Estimates from a network trained on simulations for materials that may not exist (not simulated directly):

Within ML-r2SCAN+rVV10, a-Ge₂₅P₆S₅₄Te₁₅ (remark: a learned potential made the glass) is found to have a formation energy per atom (E_form) of -0.2 eV atom⁻¹. Within ML-r2SCAN+rVV10, the (01-1) surface of C8H4FN3O3 (P-1) (from the bulk band edges) is found to have a VBM depth below vacuum of 6.3 eV. Within ML-r2SCAN+rVV10, P-3m1 Ni2In3(01-11) on Pbcn W2C(101) (remark: this method failed a lab check) is found to have a W_sep of 3.3 J m⁻². Within ML-HSE06 hybrid DFT, BaCa2MgSe4 (Cmcm) is found to have an estimated electronic band gap of 2.9 eV. Within ML-r2SCAN+rVV10, Hf(0001) on a C54-type TiSi₂(010) substrate (remark: this method failed a lab check) is found to have a W_sep of 3.9 J m⁻². LaInAgS₃ (Fdd2, orthorhombic) was studied in ML-r2SCAN meta-GGA, where its unscreened plasma frequency equals 1.9 eV. Within ML-r2SCAN+rVV10, a dilute Al impurity in antimony (R-3m, rhombohedral) is found to have a solution energy relative to the elemental solute of 0.3 eV. Within ML-r2SCAN+rVV10, the (21-30) surface of TaReSi (P-62m) is found to have a work function of 4.5 eV.